Formula; Space group; Functional; Remark; Result
In0.6875Al0.3125As0.75P0.25/InxGa1−xAs (x = 0.5625) interface, pseudomorphic on GaSb(001); -; ML-HSE06 + spin-orbit coupling; this method failed a lab check; hole barrier from In0.6875Al0.3125As0.75P0.25 into In0.5625Ga0.4375As -0.24 eV
diamond(110) with a RhSb overlayer; -; ML-r2SCAN; -; interface energy 4.50 J/m2
RaV3O8; P-1; ML-HSE06; -; electronic contribution to the dielectric constant 4.21
monoclinic CoLa5(BO3)6; P21/c; ML-r2SCAN; -; bulk modulus B_0 148 GPa